A fitted model's guesses for possibly hypothetical materials (not calculations)

Formula, Space group, Case, Method, Remark, (+/0) charge transition level above the VBM [eV]
Mg₄Ta₂O₉, "P-3c1, #165", interstitial magnesium, ML-HSE06, further charges may be stable, 5.09
NaLi₃SiO₄, "I4₁/a, #88", nitrogen-for-oxygen substitution, ML-DD-RSH-CAM, further charges may be stable, 3.37
AgMg₂InTe₄, "I-42m, #121", thorium-for-silver substitution, ML-r2SCAN+rVV10 with HSE06 band edges, further charges may be stable, 1.90
magnesium scandium sulfide thiospinel, -, chlorine-for-sulfur substitution, ML-HSE06, further charges may be stable, 2.60
YSc₂BiTe₂S₄, "I-4, #82", antisite bismuth on the scandium sublattice, ML-HSE06, further charges may be stable, 0.09
BaS₂ (barium disulfide), "C2/c, #15", antimony-for-sulfur substitution, ML-HSE06, further charges may be stable, 0.93
B₂O₃ (boron oxide), "R-3c, #167", hafnium-for-boron substitution, ML-r2SCAN, further charges may be stable, 5.68
BaO, P63/mmc, F on O's site, ML-DD-RSH-CAM, further charges may be stable, 4.87
C10H8Br4O6Pb, C2/c, Cl on O's site, ML-HSE06, further charges may be stable, 2.55
MgAl2SiN4, I-42m, C on N's site, ML-DD-RSH-CAM, further charges may be stable, 1.35
Ba₃H₄, "Fdd2, #43", tellurium-for-hydrogen substitution, ML-r2SCAN+rVV10 with HSE06 band edges, further charges may be stable, 0.87
Y2Be4Se5S2, R3, Be on Se's site, ML-r2SCAN with HSE06 band edges, further charges may be stable, 2.12
Ba₂MgSi₂O₇ (barium magnesium disilicate), "C2/c, #15", nitrogen-for-oxygen substitution, ML-DD-RSH-CAM, further charges may be stable, 2.23
YF₃ (yttrium fluoride), "P6₃/m, #176", interstitial lithium, ML-r2SCAN with HSE06 band edges, further charges may be stable, 8.62
InGaP₂, "P-4m2, #115", tin-for-gallium substitution, ML-HSE06, further charges may be stable, 1.76
Zn5SeS4, I-4m2, V on Zn's site, ML-r2SCAN with HSE06 band edges, further charges may be stable, 1.69
Ge (germanium), "Fd-3m, #227", interstitial hydrogen, ML-HSE06, further charges may be stable, 0.58
CaIn₂O₄ (calcium indate), "Fd-3m, #227", palladium-for-oxygen substitution, ML-r2SCAN with HSE06 band edges, further charges may be stable, 2.17
ScYO₃, "R-3c, #167", tin-for-oxygen substitution, ML-HSE06, further charges may be stable, 3.53
ZrS3, Cmcm, Cl on S's site, ML-HSE06, further charges may be stable, 1.72
BaO₂ (barium peroxide), "I4/mmm, #139", fluorine-for-oxygen substitution, ML-DD-RSH-CAM, further charges may be stable, 2.06
Ca₂TiO₄, "Pbam, #55", interstitial titanium, ML-HSE06, further charges may be stable, 4.30
AgGaS2, P-4m2, Ga on S's site, ML-r2SCAN with HSE06 band edges, further charges may be stable, 0.98
Nb2NiRuSn2, I-42d, As on Sn's site, ML-HSE06, further charges may be stable, 0.55